Task: estimate the ML-r2SCAN+rVV10 result for the (01-11) Ca3SbI3 surface [P3m1] (from the bulk band edges).
Answer: ionization energy 4.53 eV

Q: What does ML-r2SCAN+rVV10 give for TeO2–GeO2–In2O3–WO3 glass (53.2 mol% TeO2, 30.9 mol% GeO2, 6.4 mol% In2O3, 9.6 mol% WO3) (remark: a learned potential made the glass)?
A: The formation energy is -1.50 eV/atom.

Task: estimate the ML-r2SCAN meta-GGA result for FeAsO4 (iron(III) arsenate) [I-4].
Answer: electronic permittivity 2.96

Q: What does ML-r2SCAN meta-GGA give for VTaRh2 [P21/m]?
A: The shear modulus is 86 GPa.

Task: estimate the ML-r2SCAN meta-GGA result for the (100) La4Co3O9 surface [Pnma].
Answer: ionization energy 3.83 eV

Q: What does ML-r2SCAN+rVV10 give for PtSe [P-6m2]?
A: The formation energy is -0.20 eV per atom.

Task: estimate the ML-r2SCAN meta-GGA result for SrNi2Si3 [I4/mmm].
Answer: shear modulus 61 GPa

Task: estimate the ML-r2SCAN meta-GGA result for CuGaON [P21/c].
Answer: static dielectric constant 10.4

Q: What does ML-r2SCAN+rVV10 give for ScOBr [R-3m] (at 300 K)?
A: The isotopically pure lattice thermal conductivity is 10.7 W/(m K).

Q: What does ML-r2SCAN with HSE06 band edges give for the silver vacancy in AgBiO2 [R-3m] (remark: further charges may be stable)?
A: The transition level above valence band (0/-1) is 0.07 eV.

Task: estimate the ML-r2SCAN+rVV10 result for the interface between Pb(111) and TiN(110) (remark: this method failed a lab check).
Answer: work of separation 1.65 J/m²

Task: estimate the ML-HSE06 hybrid DFT result for the (100) NiHfS3 surface [Pnma] (from the bulk band edges).
Answer: ionization energy 6.39 eV

Q: What does ML-r2SCAN and HSE06 give for CoF2 [Pa-3]?
A: The static dielectric constant is 8.1.

Q: What does ML-r2SCAN meta-GGA give for the (201) Cs16Hg7MnF32 surface [P4/mmm]?
A: The surface energy is 0.24 J/m².

Q: What does ML-r2SCAN+rVV10 give for TlYTe2 [R-3m]?
A: The shear modulus is 22.1 GPa.

Q: What does ML-r2SCAN with HSE06 band edges give for a phosphorus-for-silicon substitution in ringwoodite (dimagnesium silicate) (in the growth that favours it most) (remark: further charges may be stable)?
A: The formation energy with Fermi level in mid gap is 0.58 eV.

Q: What does ML-r2SCAN with HSE06's shift give for amorphous La51Si49 oxynitride with 32% N (remark: a learned potential made the glass; this method failed a lab check)?
A: The estimated Tauc gap is 4.18 eV.

Task: estimate the ML-r2SCAN meta-GGA result for Ca63Ni25Ta12 glass (at.%) (remark: a learned potential made the glass).
Answer: density 3.24 g/cm³

Task: estimate the ML model of the study of adsorption in HSE06 (starting from r2SCAN+rVV10's structures) result for the (10-11) ScGeSe3 surface [P-31m].
Answer: adsorption energy of O by HSE06 1.12 eV

Task: estimate the ML-r2SCAN meta-GGA result for iridium dissolved at low concentration in fcc zinc metal.
Answer: heat of solution from its element -0.64 eV

Task: estimate the ML-HSE06 hybrid DFT result for a carbon-for-nitrogen substitution in Zn2GaO2N [Cmc21] (remark: further charges may be stable).
Answer: transition level above valence band (0/-1) 1.81 eV

Task: estimate the ML-HSE06 hybrid DFT result for a hydrogen-for-sulfur substitution in Bi2OS2 [P4/nmm] (remark: further charges may be stable).
Answer: transition level above valence band (+1/0) 1.25 eV

Q: What does ML-r2SCAN meta-GGA give for zinc in tungsten at 800 K?
A: The free energy of segregation to grain boundaries is -0.89 eV.

Q: What does ML-r2SCAN meta-GGA give for amorphous SiO2/HfO2 with a mixed-oxide dipole layer (50% Tb, 50% Tl) (remark: a learned potential made the glass; this method failed a lab check; the HfO2 is largely crystalline)?
A: The threshold shift is -0.804 V.